Machine-learning estimates for materials that may not exist (not first-principles results)

Formula; Method; Interface energy per unit area [J/m^2]
V3Pd on 4H-SiC(000-1); ML-r2SCAN meta-GGA; 1.43
Ta2Si deposited on ZnSe(001); ML-r2SCAN meta-GGA; 1.21
VPd2 deposited on GaP(001); ML-r2SCAN meta-GGA; 0.26
LaSi deposited on CdS(000-1); ML-r2SCAN meta-GGA; -2.00